Machine-learning estimates for real and hypothetical materials:

Q: What does ML-DD-r2SCANH with spin-orbit coupling give for trigonal RaTaZnAgO5 (space group P-3m1)?
A: The offset of the lowest direct gap above the band gap computed with DD-r²SCANH is 0.24 eV.